Approximate values: calculated results with some random noise added.

Next is a complex of Zn replacing Ga and antisite Ga on the As sublattice in ZB gallium arsenide, where approximate HSE06 puts the binding energy Eb for neutral defects (> 0 is attractive) at about 1.03 eV.
In this work, the binding energy Eb for neutral defects (> 0 is attractive) for a complex of Sn at a substitutional site and C at a substitutional site in diamond-cubic germanium (Fd-3m) at the approximate HSE06 level is 0.06 eV.
Approximate HSE06 puts the binding energy Eb for neutral defects (> 0 is attractive) for a complex of P replacing N and P replacing N in wurtzite gallium nitride (P6₃mc) at about 0.0 eV.
The predicted binding energy Eb for neutral defects (> 0 is attractive) for a complex of an O monovacancy and C replacing O in ordered Hf₀.₅Zr₀.₅O₂ (Pc, ordered mixed crystal), using approximate HSE06, is 3.03 eV.
Question: For a complex of Hf replacing Al and Ge replacing Al in alpha-alumina, what is the binding energy Eb for neutral defects (> 0 is attractive) in approximate HSE06? Answer: 3.3 eV.
Approximate HSE06 binding energy Eb for neutral defects (> 0 is attractive) for Sr on Hf's site next to Y on Zr's site in HfZrO4 (Pc, an ordered alloy) (remark: the host may rearrange around Sr_Hf–Y_Zr(0)): 0.4 eV.
In approximate HSE06, the binding energy Eb for neutral defects (> 0 is attractive) associated with a complex of a N monovacancy and Al replacing Si in disilicon dinitride oxide (Si₂N₂O) (Cmc2₁) (remark: Al_Si–v_N can rearrange into a lower defect; v_N(0) can rearrange into a lower defect; v_N can rearrange into a lower defect) is about 3.89 eV.
Note that the approximate HSE06 binding energy Eb for neutral defects (> 0 is attractive) for a complex of Cu at an interstitial site and Lu replacing Hf in baddeleyite-type hafnium oxide is about 4.74 eV.
Applied to a complex of N replacing As and antisite Ga on the As sublattice in ZB gallium arsenide, approximate HSE06 gives the binding energy Eb for neutral defects (> 0 is attractive) as 0.79 eV.
Estimated binding energy Eb for neutral defects (> 0 is attractive) for Na on Sn's site next to Y on Sn's site in alpha-SnO (P4/nmm) (approximate HSE06): 0.87 eV.
Note on a complex of B at a substitutional site and As at a substitutional site in diamond cubic silicon: binding energy Eb for neutral defects (> 0 is attractive) with approximate HSE06 is 1.71 eV.
The approximate HSE06 prediction for the binding energy Eb for neutral defects (> 0 is attractive) of a complex of a N monovacancy and B replacing Si in beta-silicon nitride (P6₃/m) is 5.00 eV.
At the approximate HSE06 level, the binding energy Eb for neutral defects (> 0 is attractive) for a complex of B replacing C and As replacing Si in 4H-silicon carbide (P6₃mc) is 3.72 eV.
For a complex of a Si self-interstitial and Te at a substitutional site in diamond cubic silicon (Fd-3m) (remark: the host may rearrange around Te_Si–Si_i(0)), the binding energy Eb for neutral defects (> 0 is attractive) expected from approximate HSE06 is 3.0 eV.
For a complex of Sr replacing Hf and La replacing Hf in m-hafnium oxide (remark: the host may rearrange around La_Hf–Sr_Hf(0); the host may rearrange around Sr_Hf(0)), the approximate HSE06 binding energy Eb for neutral defects (> 0 is attractive) is 1.2 eV.
